ML estimates (not first-principles results):

[ML-HSE06 + spin-orbit coupling] interface of CdₓMg₁₋ₓSe (x = 0.25) with HgₓMg₁₋ₓSe (x = 0.25), pseudomorphic on ZnTe(001) (remark: this method failed a lab check): hole barrier from the first layer into the second = -0.22 eV
[ML-HSE06 + spin-orbit coupling] interface of HgₓZn₁₋ₓTe (x = 0.6875) with HgₓMg₁₋ₓTe (x = 0.3125), pseudomorphic on CdTe(001) (remark: this method failed a lab check): hole barrier from the first layer into the second = 0.62 eV